Learned estimates of DFT results for possibly hypothetical materials (not simulated directly).

Q: What does ML-DD-RSH-CAM with spin-orbit coupling give for monoclinic In5AlSi2O13 [Pm, #6]?
A: The estimated energy gap is 5.37 eV.

Q: What does ML-DD-RSH-CAM give for a F-on-O substitution in rhombohedral Ga2O3 [R-3c, #167] (remark: further charges may be stable)?
A: The donor level (+1/0) above E_v is 5.87 eV.

Q: What does an ML model of the study of adsorption in HSE06+D4 (starting from r2SCAN's structures) give for an orthorhombic V3Cr(001) slab [Cmmm, #65]?
A: The adsorption energy E_ads of CO calculated using HSE06 with the D4 dispersion correction is -3.57 eV.

Q: What does ML-r²SCAN give for Be7SiN6 [P-3m1]?
A: The static dielectric constant is 14.0.

Task: estimate the ML-HSE06 result for hexagonal C6H6N9Na3O3 [P-62c, #190].
Answer: estimated energy gap 5.37 eV

Task: estimate the ML-r2SCAN+rVV10 result for amorphous Al73La27 oxide (remark: a learned potential made the glass).
Answer: elastic modulus (E) 112 GPa

Q: What does ML-HSE06 + spin-orbit coupling give for the Si0.46875Ge0.53125/In0.5Al0.5As0.625P0.375 heterojunction, pseudomorphic on Zn0.8125Cd0.1875Se0.5625Te0.4375(001) (remark: this method failed a lab check)?
A: The CBO (second layer − the first layer) is 0.58 eV.

Task: estimate the ML-r²SCAN result for glassy Ag–Sn–Sb–Se (16 at.% Ag, 14 at.% Sn, 4 at.% Sb and 66 at.% Se) (remark: a learned potential made the glass).
Answer: DC dielectric constant 19.8

Task: estimate the ML-r2SCAN+rVV10 result for tetragonal HfO2(101) covered by rhombohedral RbDyO2(0001) (remark: this method failed a lab check).
Answer: W_sep 0.22 J/m^2

Q: What does ML-r²SCAN give for a tetragonal LaMg2Ge2(112) slab [P4/mmm, #123]?
A: The work function is 3.77 eV.

Q: What does ML-r2SCAN+rVV10 give for ZnGa3Sn2B4P2 [P1]?
A: The ΔE_f is -0.11 eV per atom.

Q: What does ML-r2SCAN with HSE06 band edges give for Ga on Cu's site in CuGa3O6 [P-1] (remark: further charges may be stable)?
A: The donor level (+1/0) above E_v is 0.67 eV.

Task: estimate the ML-r²SCAN result for a cubic BaCaZnIn(331) slab [F-43m, #216].
Answer: work function 2.70 eV

Q: What does ML-r2SCAN+rVV10 give for hexagonal MoSe2(0001) covered by monoclinic MgWO4(010) (remark: this method failed a lab check)?
A: The W_sep is 0.35 J/m^2.

Task: estimate the ML-HSE06 result for trigonal LaPdBiO6 [P-31c, #163].
Answer: clamped-ion dielectric permittivity ε(∞) 5.16

Task: estimate the ML-r2SCAN+rVV10 result for bilayer Fe3S4 (remark: this method failed a lab check).
Answer: work of separation W_sep 0.381 J/m^2

Q: What does ML-HSE06 + spin-orbit coupling give for the Si0.15625Ge0.71875Sn0.125/Si0.8125Ge0.1875 heterojunction, pseudomorphic on Si(001) (remark: this method failed a lab check)?
A: The VBO (first layer − the second layer) is 0.96 eV.

Q: What does ML-r²SCAN give for orthorhombic SrNb3O6 [Cmmm, #65]?
A: The estimated energy gap is 0.00 eV.

Q: What does ML-r2SCAN+U give for HfW2O5 [Cmcm]?
A: The hole effective mass m_h* is 2.52 m0.

Task: estimate the ML-RPBE result for a hexagonal YB2(10-11) slab [P6/mmm, #191].
Answer: energy of carbon adsorption with the revised Perdew–Burke–Ernzerhof (RPBE) functional 1.81 eV

Task: estimate the ML-r2SCAN with HSE06's shift result for amorphous Hf56B38Bi6 oxide (remark: a learned potential made the glass; this method failed a lab check).
Answer: estimated Tauc band gap 5.06 eV

Q: What does ML-r²SCAN give for a monoclinic AgScGeS3(001) slab [P2_1, #4]?
A: The ionization potential is 5.39 eV.

Task: estimate the ML-r2SCAN+U result for BaBe14CoO16 [Pmmm].
Answer: ΔE_f -2.90 eV per atom

Q: What does ML-r²SCAN give for a monoclinic Hf4As4PdRu2(20-3) slab [C2/m, #12]?
A: The work function is 4.19 eV.